The following values are all machine-learning estimates of the named functional's results, rather than calculations or measurements. Some random noise has been added.

The ML-HSE06 value of the binding energy (positive if they attract) (between neutral defects) for the Cd–Ag complex (Cd_Si–Ag_Si) in silicon-I is 1.07 eV.
For the association energy (positive means attraction) for neutral pair from neutral constituents for the Ti$_\text{Si}$-Ge$_\text{Si}$ complex in diamond cubic elemental silicon, the ML-HSE06 value is about 0.43 eV.
In this work, the pairing energy for neutral defects (isolated defects minus complex) for a Cl–Re defect pair (ClSi–ReSi) in diamond cubic Si (Fd-3m) at the ML-HSE06 level is 2.28 eV.
With exchange and correlation described by ML-HSE06, the binding energy (positive if they attract) (between neutral defects) for O on Si's site next to interstitial Ag in zinc-blende SiGe (F-43m, an ordered alloy) is about 1.7 eV.
When a Cr substitutional adjacent to a Cu substitutional in α-Ge is treated with ML-HSE06, the pair binding energy (positive means attraction) for neutral defects is 0.5 eV.
This section concerns a vacancy with two Be on neighbouring lattice sites in Ge (germanium) with the Zn_i defect attached, whose capture energy (drop in energy on adding one neutral interstitial to the neutral cluster) in ML-HSE06 is 3.3 eV.
Entry for the (Ti(Ge) + Fe(Ge)) complex in α-germanium: ML-HSE06 binding energy (energy released on pairing) for neutral pair from neutral constituents = 1.15 eV.
Our ML-HSE06 estimate of the cumulative binding energy for the vacancy-dopant cluster BP2V in Si (remark: all defects neutral) is 4.3 eV.
When an Ag–Na defect pair (Ag_i–Na_Si) in Si-I is treated with ML-HSE06, the complex binding energy for neutral pair from neutral constituents (> 0 is attractive) is 3.3 eV.
Estimated binding energy for neutral defects (isolated defects minus complex) for the oxygen–magnesium complex (O_Ge–Mg_Si) in zinc-blende Si0.5Ge0.5 (ordered alloy) (ML-HSE06): about 2.82 eV.
Question: For the W–Ni complex (Wᵢ–Ni_Si) in zinc-blende Si₀.₅Ge₀.₅ (compositionally ordered alloy), what is the E_bind (positive if bound) for neutral defects in ML-HSE06? Answer: 1.7 eV.
Q: What is the ML-HSE06 binding energy (positive if they attract) (between neutral defects) for the S–Mn complex (S<sub>i</sub>–Mn<sub>i</sub>) in diamond-cubic Ge (Fd-3m)? A: 1.5 eV.
